# Machine-learning estimates for known or invented materials (not first-principles results)

When Fe$_2$N$_4$O$_{13}$ (No. 43) is calculated with ML-r²SCAN+U, the average acoustic velocity is 2.3 km/s.

We ran ML-r²SCAN+rVV10 on the calcium zinc hafnium selenide Ca$_2$ZnHfSe$_5$ (No. 36) and found that its average acoustic velocity is 2.4 km/s.

We ran ML-r²SCAN+rVV10 on NaScS2 (P63/mmc) and found that its average acoustic velocity is 4.0 km/s.

When the barium zinc nickel fluoride BaZnNiF$_6$ (No. 163) is calculated with ML-r²SCAN+U, the average acoustic velocity is 2.5 km/s.

We ran ML-r2SCAN meta-GGA on Y$_3$Mg$_3$Pd$_2$Cu intermetallic (No. 189) and found that its average acoustic velocity is 2.3 km/s.

When Ti5Fe2NiAgN7 (P-6m2) is calculated with ML-r2SCAN meta-GGA, the average acoustic velocity is 4.6 km/s.

When the barium strontium fluoride BaSr$_2$F (No. 227) is calculated with ML-r²SCAN+rVV10, the average acoustic velocity is 2.0 km/s.

We ran ML-r2SCAN meta-GGA on the niobium selenide Nb$_3$Se$_5$ (No. 229) and found that its average acoustic velocity is 2.9 km/s.